| compound | symmetry | system | theory | remark | result |
|---|---|---|---|---|---|
| tetragonal In$_4$AlN$_5$ (indium aluminum nitride) | I-4 | (120) face | ML-r2SCAN | - | surface energy 1.78 J/m² |
| dolomite-type CaSn(BO$_3$)$_2$ | - | In replacing Sn | ML-r2SCAN with HSE06 band edges | further charges may be stable | transition level above valence band (0/-1) 1.53 eV |
| cubic intermetallic HfRuAlGa | F-43m | - | ML-r2SCAN | without LO-TO splitting | highest zone-center phonon frequency 283 cm⁻¹ |
| Mo-terminated Mo$_2$B(001) (CuAl2 structure) with a Cr(110) overlayer | - | - | ML-r2SCAN+rVV10 | this method failed a lab check | work of separation 4.88 J/m² |
| cubic titanium nitride | Fm-3m | (100) face | ML-r2SCAN | - | adsorption energy of H by r2SCAN 0.23 eV |
| Ba8MoTe7O32 | C2 | (001) surface | ML-r2SCAN | - | surface energy 0.59 J/m² |
| rhombohedral Sr$_3$IO$_6$ | R-3 | - | ML-r2SCAN+rVV10 | - | mean electron effective mass 1.40 electron masses |
| SrHfO$_3$(001) (orthorhombic perovskite structure) with a Sb(0001) overlayer | - | - | ML-r2SCAN+rVV10 with HSE06 band edges | - | electron barrier 2.58 eV |